A machine-learned model estimated all of the following values to approximate the stated functional; they are not calculations or measurements. Some random noise has been added.

Next is Sb on N's site next to interstitial Pt in Si2N2O (Cmc21), where ML-estimated HSE06 puts the association energy (isolated defects minus complex) for neutral defects at 2.27 eV.
This section concerns the Mo–Zr complex (Moᵢ–Zrᵢ) in zinc blende InP, whose binding energy (positive if they attract) (between neutral defects) in ML-estimated HSE06 is 1.5 eV.
Turning to a pair made of Bi replacing Al and Br replacing O in rhombohedral perovskite lanthanum aluminium oxide, the ML-estimated HSE06 binding energy of the complex (neutral defects, energy cost of separating the pair) amounts to -0.11 eV.
If ML-estimated r2SCAN+rVV10 is used for MgGa2O4(001) (spinel type) covered first with 3.6 B atoms per square nanometre and then with Pt(111) (remark: this method failed a lab check: a work of adhesion's change between two substrates), the resulting work of separation (relaxed, with the impurity staying on whichever surface gives the lower energy) is 1.62 J/m^2.
Note that the ML-estimated r2SCAN energy of segregation (dopant at the optimal interface site minus dopant in the semiconductor) for S substituting for Si placed at the HfSi (FeB type)-on-SiGe(001) interface (remark: an idealized interface) is -2.9 eV.
Within ML-estimated HSE06, the binding energy Eb (positive = bound) for neutral pair from neutral constituents for N on Ge's site next to Sb on Si's site in zinc-blende SiGe (F-43m, an ordered alloy) comes to 1.7 eV.
The ML-estimated r2SCAN result for the segregation energy per dopant atom of Bi substituting for Ge at the Tl/Ge(111) interface (remark: an idealized interface) is -1.5 eV.
In the ML-estimated HSE06 description of Sb(Ge)-Sr(Si) in zinc-blende SiGe (ordered mixed crystal), the binding energy Eb (neutral pair from neutral constituents, energy cost of separating the pair) is about 1.7 eV.
In ML-estimated HSE06, the binding energy (cost of moving the two defects far apart, all species neutral) associated with Pd occupying one W site directly beside Ag on the W sublattice in WSe2 monolayer is 0.9 eV.
If ML-estimated r2SCAN is used for PtCoO2(01-12) (delafossite type) coated with Pt(111), with Si at 1.9 atoms per nm² at the boundary (remark: not checked against measurements), the resulting relaxed work of separation is 1.7 J/m^2.
ML-estimated r2SCAN puts the relaxed work of separation for a film of TiAl(101) on YF3(010) (β-YF3 type) with N at a coverage of 0.38 ML at the interface (remark: not checked against measurements) at 0.8 J/m^2.
Question: For the Nb(110)/HfN(110) (rock salt type) junction incorporating 2.3e14 atoms/cm² of Cl (remark: this method has passed no lab check, and failed one on pairs that react), what is the interfacial work of separation (both surfaces relaxed, impurity retained by the one that binds it more strongly) in ML-estimated r2SCAN+rVV10? Answer: 1.83 J/m^2.
Turning to Ta on In's site next to interstitial Cu in bixbyite In2O3 (Ia-3), the ML-estimated HSE06 binding energy Eb for neutral defects (energy released on pairing) amounts to -0.4 eV.
As for the In_Si substitutional defect at the interface of Si(111) with an overlayer of Mg (remark: an idealized interface), the best-site segregation energy with ML-estimated r2SCAN comes out at about -2.23 eV.
For reference, the ML-estimated r2SCAN segregation energy (negative when the best interface site is more stable than a site inside the semiconductor) for the Sc interstitial at the buried interface of YGa6-covered Ge(001) (remark: an idealized interface) is -1.6 eV.
Applied to the interface between Zn(0001) and Al2O3(0001) (corundum structure) containing 11.5 atoms/nm² of N (remark: not checked against measurements), ML-estimated r2SCAN gives the work of separation as 1.2 J/m^2.
System: F at an interstitial site paired with a S-site vacancy in 2H-tungsten disulfide (P63/mmc); functional: ML-estimated HSE06; binding energy (positive if they attract) (between neutral defects): 3.4 eV.
